LaNi2P1.7Ge0.3 exhibits an ML-estimated Debye temperature Θ_D of 400 kelvins.
Among its properties, LuV2BiO8 (lutetium vanadium bismuth oxide) has an ML-estimated band gap of 2.6 eV.
Using the Fe-Ag compound FeAg? Its ML-estimated bulk modulus is 107 GPa.
Recall that the ML-estimated thermal conductivity k of Rb2Mg3Se4 (rubidium magnesium selenide) is 1.4 W/(m K).
DyCu3Ru4O12 (dysprosium copper ruthenium oxide) has an ML-estimated Debye temperature of approximately 458 K.
Panel (b): HoMn0.9Ba0.1O3 (holmium manganese barium oxide), room-temperature ML-estimated static dielectric constant 14.3.
We take the ML-estimated Debye characteristic temperature of Pt0.9492Ni0.829Cr0.0436Ti0.1782 to be 302 kelvin.
The ML-estimated bulk modulus exhibited by the Ta-Y compound TaY (#229) is 82 GPa.